BaZnSe2 (Pnma) by ML-r²SCAN+rVV10 → vibrational free energy (100 K) 13.8 meV/atom
K$_2$TeCl$_4$ (P4/mmm) by ML-r²SCAN+rVV10 → vibrational free energy (100 K) 16.2 meV/atom
BiTiSbO6 (P-1) by ML-r²SCAN → vibrational free energy (100 K) 63.9 meV/atom
LaAlZnPd$_2$ (P4/nmm) by ML-r²SCAN → vibrational free energy (100 K) 18.3 meV/atom
Heusler YPd$_2$Sn by ML-r²SCAN → vibrational free energy (100 K) 8.7 meV/atom
Cs$_2$Na$_3$P$_3$O$_{10}$ (C2/c) by ML-r²SCAN → vibrational free energy (100 K) 74.5 meV/atom
TiGe$_3$O$_8$ (P$\bar{3}$m1) by ML-r²SCAN+U → vibrational free energy (100 K) 80.6 meV/atom
Mg$_3$RuAl$_6$ (R$\bar{3}$) by ML-r²SCAN → vibrational free energy (100 K) 39.6 meV/atom
LiAlTe$_2$ (Pmn2$_1$) by ML-r²SCAN+rVV10 → vibrational free energy (100 K) 29.0 meV/atom
ScMn$_6$CrO$_{16}$ (Cm) by ML-r²SCAN+U → vibrational free energy (100 K) 79.8 meV/atom
triclinic B2 C3 Cl9 Cu1 F9 P1 (P-1) by ML-r²SCAN+rVV10 → vibrational free energy (100 K) 69.0 meV/atom
Ti$_3$Sn$_3$Ge$_3$Se$_{10}$S$_2$ (R$\bar{3}$) by ML-r²SCAN+rVV10 → vibrational free energy (100 K) 22.1 meV/atom